Machine-learning estimates, not calculations

Formula, Functional, Remark, Interfacial work of separation [J/m2]
hafnium ditelluride (0001) (P-3m1)/manganese titanate (0001) (R-3) interface, ML-r2SCAN+rVV10, this method failed a lab check: work of separation, 0.5